Estimates for ideal, clean interfaces

ML-predicted r2SCAN+rVV10 run on Pt(111)/Ca2PI(0001) interface (remark: this method failed a lab check: work of separation) finished: work of separation = 0.68 J/m²
ML-predicted r2SCAN+rVV10 run on V(110) on a fluorite-type CeO2(110) substrate (remark: this method failed a lab check: a work of adhesion's change between two substrates) finished: work of separation = 3.28 J/m²